Surrogate-model predictions

Formula & System & Functional & E$_{bind}$ (positive means attraction) for neutral pair from neutral constituents [eV] \\
\hline
baddeleyite-type hafnium oxide & Sc at the Hf position complexed with Na at the Hf position & estimated DFT-HSE06 & 0.9 \\